These calculated values have been blurred a little, so none is exact.

For monoclinic molybdenum dioxide (010) deposited on BaMg₂Bi₂(0001) (remark: this method failed a lab check: a barrier's change between two metals on one substrate), the Schottky barrier to the conduction band expected from approximate r2SCAN+rVV10 with HSE06 band edges is 1.23 eV.
With the approximate r2SCAN+rVV10 with HSE06 band edges functional, the Schottky barrier to the conduction band for 1L arsenene in contact with nickel(100) (remark: this method failed a lab check: a barrier's change between two contacts, against spectra) works out to about 0.61 eV.
The table lists the approximate r2SCAN with HSE06 band edges Schottky barrier to the conduction band for hafnium trialuminide in contact with InGaP₂(001) (remark: this method failed its lab check) as 1.2 eV.
For a rhenium(0001) coating on lanthanum aluminate (10−10) (rhombohedral perovskite type), the approximate r2SCAN+rVV10 with HSE06 band edges Schottky barrier to the conduction band is about 1.64 eV.
If approximate r2SCAN+rVV10 with HSE06 band edges is used for 1L molybdenum disulfide in contact with copper(110) (remark: this method failed a lab check: a barrier's change between two contacts, against spectra), the resulting Schottky barrier to the conduction band is 0.9 eV.
With the approximate r2SCAN+rVV10 with HSE06 band edges functional, the Schottky barrier to the conduction band for cobalt monogermanide (110) deposited on Ge₄As₂Te₇(0001) (remark: this method failed a lab check: a barrier's change between two metals on one substrate) works out to about 0.26 eV.
With exchange and correlation described by approximate r2SCAN+rVV10 with HSE06 band edges, the Schottky barrier to the conduction band for platinum silicide (100) deposited on copper zinc silicon sulfide (010) (remark: this method failed a lab check: a barrier's change between two metals on one substrate) is about 1.6 eV.
Approximate r2SCAN with HSE06 band edges Schottky barrier to the conduction band for Ti₂Ga in contact with c-BN(110) (remark: this method failed its lab check): 3.0 eV.
The approximate r2SCAN+rVV10 with HSE06 band edges data give the Schottky barrier to the conduction band for a silver(001) coating on zirconia(111) (baddeleyite structure) as 1.29 eV.
